Calculated results with some random noise added

wurtzite GaN in P63mc, P on N's site next to a vacancy of N by approximate hybrid DFT (HSE06) → binding energy (isolated defects minus complex) for (P_{N}–V_{N}) (q = 0) from P_{N} (q = 0) + V_{N} (q = 0) 0.89 eV